These calculated values have been blurred a little, so none is exact

| Compound | Space group | Case | Theory | Remark | Result |
|---|---|---|---|---|---|
| AlN | - | (Ca_Al–V_Al) defect complex | approximate HSE06 hybrid DFT | Ca_Al–v_Al(+2) can rearrange into a lower defect; the host may rearrange around Ca_Al–v_Al(+2); Ca_Al–v_Al can rearrange into a lower defect; v_Al can rearrange into a lower defect | association energy (Ca_Al^+1 + V_Al^+1 → (Ca_Al–V_Al)^+2, positive if bound) 1.87 eV |
| monoclinic O2Zr | - | (N_O–Sc_Zr) defect complex | approximate HSE06 hybrid DFT | - | association energy (N_O^-1 + Sc_Zr^-1 → (N_O–Sc_Zr)^-2, positive if bound) -0.37 eV |
| 4H-CSi | #186 | defect pair of beryllium replacing silicon and vanadium replacing silicon | approximate HSE06 hybrid DFT | - | association energy (Fermi energy at the valence band edge, positive if bound) 0.45 eV |
| baddeleyite-type HfO2 | - | (In_Hf–Sn_Hf) defect complex | approximate HSE06 hybrid DFT | - | association energy (neutral pair from neutral constituents, positive if bound) -0.19 eV |